Surrogate-model predictions

Germanium substituting for aluminum next to indium at an aluminum site in α-Al2O3 (R-3c) was studied in ML-HSE06, where its energy gain upon Ge_Al(+1) + In_Al(0) → Ge_Al–In_Al(+1) equals 0.06 eV.